# Predictions of a model fitted to DFT for materials that may not exist (not simulated directly)

compound; symmetry; functional; small-sphere absorption in water over the 400–700 nm range [μm²/μm³]
Sr₂PtBiP; P4/mmm; ML-r2SCAN+rVV10; 22.7